| Crystal | Symmetry | Functional | Predicted band gap [eV] |
|---|---|---|---|
| GaPtRhV | P4mm | ML-r²SCAN | 0.0 |
| Ge$_4$Ru$_2$ScY | Pm | ML-r²SCAN | 0.0 |
| Co$_2$In$_4$IrNi$_4$PdY$_2$ | P2/m | ML-r²SCAN | 0.0 |
| Pd$_2$Y$_3$Zn | P2/m | ML-PBEsol | 0.0 |
| AgH$_4$NO$_3$SSi$_5$ | C2 | ML-r2SCAN+rVV10 | 2.8 |
| CrGaO$_6$Rh | P4$_2$nm | ML-r²SCAN | 0.0 |
| Ca$_4$Ir$_9$O$_{27}$ | P-6m2 | ML-r²SCAN | 0.0 |
| Ba$_2$O$_{10}$W$_3$ | C2/m | ML-r2SCAN+rVV10 | 0.0 |